Machine-learning estimates, not calculations

compound & method & remark & ideal work of separation [J/m²] \\
\hline
film of C15 YPt$_2$(110) on cubic ScNiBi(110) & ML-r²SCAN+rVV10 & this method failed a lab check: work of separation & 2.61 \\
MgCO$_3$(10$\bar{1}$4)/Bi(0001) interface & ML-r²SCAN+rVV10 & this method failed a lab check: a work of adhesion's change between two substrates & 0.26 \\